Within ML-HSE06 + spin-orbit coupling, the MgS0.375Se0.5625Te0.0625/InAlAs (In content 43.75%) heterojunction, pseudomorphic on GaP(001) (remark: this method failed a lab check) is found to have a valence band offset of MgS0.375Se0.5625Te0.0625 with respect to In0.4375Al0.5625As of -1.38 eV.

monoclinic C3H6KNO5 (P2_1/c, No. 14) was studied in ML-r²SCAN+rVV10, where its average electron effective mass equals 6.1 mₑ.